Surrogate-model predictions

{"compound": "Fm-3m Au(111) on Cmce Ga(100)", "method": "surrogate r2SCAN+rVV10", "ideal work of separation (W_sep) [J m⁻²]": 1.9}
{"compound": "SrRuO3(010) on a Cu2SnS3(010) substrate", "method": "surrogate r2SCAN+rVV10", "remark": "this method failed a lab check: work of separation", "ideal work of separation (W_sep) [J m⁻²]": 1.1}
{"compound": "TiAl3(101) on a CuAl2(211) substrate", "method": "surrogate r2SCAN+rVV10", "ideal work of separation (W_sep) [J m⁻²]": 3}
{"compound": "SrPd5(11-21) on a WP2(010) substrate", "method": "surrogate r2SCAN+rVV10", "ideal work of separation (W_sep) [J m⁻²]": 2.7}